Estimated by a model fitted to DFT

With ML-HSE06, we obtain for the Mn-on-In substitution paired with a single Fe interstitial at nearest-neighbour distance in bixbyite In2O3 an energy gain upon Mn_In(0) + Fe_i(+1) → Mn_In–Fe_i(+1) of 0.46 eV.